| compound | symmetry | theory | ratio of bulk to shear moduli (K/G) |
|---|---|---|---|
| Sc<sub>5</sub>Ni | No. 65 | ML-DFT (r2SCAN) | 1.95 |
| GaFeH10O8 | C2/c | ML-r²SCAN+U+rVV10 | 1.99 |